Machine-learning estimates, not calculations

HfO2 (space group Pca21), scandium substitutional on hafnium paired with a phosphorus substitutional on hafnium | ML-hybrid DFT (HSE06) (remark: shallow levels aren't counted) | trap level Et − Ev (0/+) 0.74 eV
antiferrodistortive TiSrO3, manganese interstitial defect paired with a silicon substitutional on titanium | ML-estimated hybrid DFT (HSE06) | complex binding energy for neutral pair from neutral constituents (positive if bound) 0.16 eV
rhombohedral LaAlO3 (space group R-3c), Ca on La's site next to Ni on La's site | ML-hybrid DFT (HSE06) | complex binding energy for Ca_La′ + Ni_La′ → (Ca_La–Ni_La)′′ (positive if bound) -0.02 eV
BeO (space group P63mc), Y migration by the vacancy mechanism, wurtzite, on Be's site, paired with a vacancy of Be, charge -1 | ML-DFT (r2SCAN) | migration barrier 2.51 eV
sphalerite (ZnS), antimony substitutional on zinc paired with an antimony substitutional on zinc | ML-predicted hybrid DFT (HSE06) | complex binding energy for Sb_Zn^{•} + Sb_Zn^{•} → (Sb_Zn–Sb_Zn)^{••} (positive if bound) -0.24 eV
BN (space group F-43m), nickel interstitial defect paired with a hydrogen interstitial defect | ML-predicted hybrid DFT (HSE06) | complex binding energy for H_i^{•} + Ni_i^{×} → (H_i–Ni_i)^{•} (positive if bound) 1.39 eV
corundum (Al2O3), gallium substitutional on aluminum paired with an iron substitutional on aluminum | ML-predicted hybrid DFT (HSE06) | complex binding energy for neutral pair from neutral constituents (positive if bound) 0 eV
α-quartz GeO2, fluorine interstitial defect paired with an yttrium substitutional on germanium | ML-estimated hybrid DFT (HSE06) | complex binding energy for Y_Ge^{•} + F_i^{•} → (Y_Ge–F_i)^{••} (positive if bound) 1.06 eV
β-Si3N4 (space group P63/m), carbon interstitial defect paired with a strontium substitutional on silicon | ML-estimated hybrid DFT (HSE06) | complex binding energy for Sr_Si^{×} + C_i^{••} → (Sr_Si–C_i)^{••} (positive if bound) 1.87 eV
hexagonal La2O3, migration of the chlorine interstitial, q=+3 | ML-estimated DFT (r2SCAN) | migration barrier 1.82 eV
HfZrO4 (space group Pc), B on Zr's site next to Ta on Zr's site, an ordered alloy | estimated hybrid DFT (HSE06) (remark: shallow levels aren't counted) | trap level Et − Ev (-/0) 4.94 eV
4H-SiC, V_C-mediated S_C diffusion, q=-2 | ML-predicted DFT (r2SCAN) | migration barrier 3.91 eV
rutile SnO2, nitrogen substitutional on oxygen paired with a silver substitutional on tin | ML-hybrid DFT (HSE06) (remark: shallow levels aren't counted) | trap level Et − Ev (0/2+) 1.6 eV
cuprite Cu2O, phosphorus substitutional on copper paired with a molybdenum substitutional on copper | surrogate hybrid DFT (HSE06) | complex binding energy for neutral pair from neutral constituents (positive if bound) 0.31 eV
garnet Al5Y3O12, V_O-mediated Se_O diffusion, q=0 | ML-hybrid DFT (HSE06) | migration barrier 3.93 eV
bixbyite In2O3 (space group Ia-3), N on O's site next to Ti on In's site | ML-hybrid DFT (HSE06) (remark: shallow levels aren't counted) | trap level Et − Ev (2+/3+) 1.17 eV